Neural-network predictions for materials that may not exist (not calculations):

When Ge1 P4 Sn1 Zn2 in #82 is calculated with ML-DFT (r2SCAN), the bulk modulus of elasticity is 77 GPa.